Estimated by a model fitted to DFT

| Compound | Theory | Remark | Work of separation [J/m²] |
|---|---|---|---|
| tetragonal Nb5Te4 (110)/cubic TiRe (110) interface | ML-estimated r2SCAN+rVV10 | - | 2.62 |
| cubic NiAl (110)/tetragonal Cu2ZnGeTe4 (001) interface | ML-estimated r2SCAN+rVV10 | this method failed a lab check: work of separation | 1.51 |
| hexagonal Ta2AlC (0001)/cubic PrMg (110) interface | ML-estimated r2SCAN+rVV10 | - | 2.98 |
| tetragonal Zr3Si (110)/cubic VIr3 (100) interface | ML-estimated r2SCAN+rVV10 | - | 5.72 |
| Fm-3m TaC(100) on P63mc BeO(11-20) | ML-estimated r2SCAN+rVV10 | this method failed a lab check: work of separation | 2.32 |
| tetragonal TiAlN2 (001) [rock salt (100)]/orthorhombic SrCO3 (100) interface | ML-estimated r2SCAN+rVV10 | this method failed a lab check: work of separation | 1.14 |
| tetragonal BaZrN2 (001)/tetragonal NdOCl (001) interface | ML-estimated r2SCAN+rVV10 | - | 0.5 |
| tetragonal MnIr (112)/tetragonal MoSi2 (110) interface | ML-estimated r2SCAN+rVV10 | - | 4 |
| cubic CdSe (111)A/rhombohedral TlSbTe2 (0001) interface | ML-estimated r2SCAN+rVV10 | - | 0.35 |
| cubic HfW2 (100)/rhombohedral Sb (0001) interface | ML-estimated r2SCAN+rVV10 | - | 2.87 |
| cubic ZrB12 (100)/tetragonal Cr5B3 (001) interface | ML-estimated r2SCAN+rVV10 | - | 6.19 |
| tetragonal Sn (100)/orthorhombic MoO3 (100) interface | ML-estimated r2SCAN+rVV10 | this method failed a lab check: work of separation | 0.56 |
| cubic Pt (111)/orthorhombic AgCu2PS4 (010) interface | ML-estimated r2SCAN+rVV10 | this method failed a lab check: work of separation | 1.53 |
| cubic ZnS (100)/cubic AlP (100) interface | ML-estimated r2SCAN+rVV10 | - | 2.78 |
| P-3m1 SiTe2(10-10) on Pm-3m CsPbF3(110) | ML-estimated r2SCAN+rVV10 | this method failed a lab check: work of separation | 0.18 |
| Na (110) coating on Si-terminated La2SiO5 (010) | ML-estimated r2SCAN+rVV10 | this method failed a lab check: a work of adhesion's change between two substrates | 0.62 |